Li on Sr's site in Sr2In2O5 (space group C2/m) (in the growth that favours it most) was studied in ML-r2SCAN with HSE06 band edges (remark: further charges may be stable), where its formation energy with Fermi level in mid gap equals 0.92 eV.

CsSc$_4$Zr$_3$N$_8$ (space group P6$_3$cm) was studied in ML-HSE06, where its predicted band gap equals 0.00 eV.

The (11$\bar{2}$6) surface plane of ZnW$_4$ (space group R$\bar{3}$m) was studied in ML-r2SCAN, where its surface energy equals 3.18 J/m2.

The (0001) surface of Hf6ON (space group R-3) was studied in ML-r2SCAN, where its work function equals 4.31 eV.

Within ML-r2SCAN, Hf(CN$_2$)$_2$ (hafnium carbodiimide) (space group Fddd) is found to have an energy of formation of -0.59 eV/atom.

Within ML-r2SCAN, MgW$_2$C$_3$ (space group C2/m) is found to have a predicted band gap of 0.00 eV.

Hf$_{11}$Ti$_2$Zn$_6$CuRu$_2$ (space group P$\bar{6}$2m) was studied in ML-r2SCAN, where its bulk modulus equals 129 GPa.

Within ML-r2SCAN, a dilute Sc dopant in Sn (tin) (space group Fd$\bar{3}$m) is found to have a heat of solution from its element of 0.49 eV.

Within ML-r2SCAN with HSE06's shift, a-(TiO$_2$)$_{0.778}$(Nb$_2$O$_5$)$_{0.081}$(SnO$_2$)$_{0.141}$ (remark: a learned potential made the glass; this method failed a lab check) is found to have a predicted Tauc gap of 3.98 eV.

Al$_2$RuVO$_6$ (space group P$\bar{1}$) was studied in ML-r2SCAN+U, where its mean electron mass equals 5.2 m_e.

BaSc$_3$Rh$_3$S$_{10}$O$_3$ (space group P$\bar{1}$) was studied in ML-r2SCAN, where its electronic permittivity by r2SCAN equals 9.4.

Within ML-r2SCAN+rVV10, Hg$_2$As$_3$Cl (space group C2/c) is found to have a hole mass of 0.67 m_e.